# A fitted model's guesses for known or invented materials

When monoclinic SnZn2Ga (Cm, monoclinic) is calculated with ML-r²SCAN, the reflectivity at 650 nm is 76 %. When Ti2WP2 (P4/mbm) is calculated with ML-r²SCAN, the reflectivity at 650 nm is 59 %. We ran ML-r²SCAN on La2YFe4Co8Sb3 (P-3) and found that its reflectivity at 650 nm is 54 %. We ran ML-r²SCAN on BaTi6CoAs4Pd2 (P1) and found that its reflectivity at 650 nm is 48 %.